These calculated values have been blurred a little, so none is exact.

Within approximate DFT-r2SCAN, the trap level E_t − E_v (0/+2) for an O–O defect pair (O_i–O_i) in InGaZnO4 (P2/m, monoclinic, an ordered alloy) comes to -0.1 eV.
For the acceptor ionization energy (-1/0) of an Y–Zr defect pair (Y_Hf–Zr_Hf) in polar orthorhombic HfO2 (Pca2_1, orthorhombic), approximate DFT-HSE06 yields about 1.0 eV.
Modelling an Al–Cl defect pair (Al_Zn–Cl_Te) in sphalerite ZnTe (remark: the host may rearrange around Al_Zn–Cl_Te(0); Al_Zn–Cl_Te(-2) can rearrange into a lower defect; the host may rearrange around Al_Zn–Cl_Te(-2); Al_Zn–Cl_Te can rearrange into a lower defect) with approximate DFT-r2SCAN, one finds that the trap level E_t − E_v (-2/0) is 1.83 eV.
The approximate DFT-r2SCAN trap level E_t − E_v (+4/+6) for N on O's site next to interstitial H in rutile GeO2 (P42/mnm) (remark: N_O–H_i(+6) can rearrange into a lower defect; N_O–H_i(+6) may not be converged; N_O–H_i(+4) may not be converged; the host may rearrange around N_O–H_i(+6)) is -0.7 eV.
For reference, the approximate PBE0 trap level E_t − E_v (-1/+1) for a F–Ga defect pair (F_O–Ga_Al) in theta-Al2O3 is 6.0 eV.
With the approximate DFT-HSE06 functional, the trap level E_t − E_v (-2/-1) for Zn vacancy in wurtzite ZnO (P63mc) works out to about 1.02 eV.
For a Mg–vacancy defect pair (Mg_Al–V_O) in alpha-Al2O3 (R-3c, rhombohedral) (remark: at or just beyond a band edge in HSE06), we find the approximate DFT-HSE06 trap level E_t − E_v (-3/-1) to be about 7.84 eV.
For C on B's site next to a vacancy of N in BN (F-43m) (remark: C_B–v_N can rearrange into a lower defect; at or just beyond a band edge in HSE06), the trap level E_t − E_v (+2/+3) at the approximate DFT-r2SCAN level of theory is about -1.2 eV.
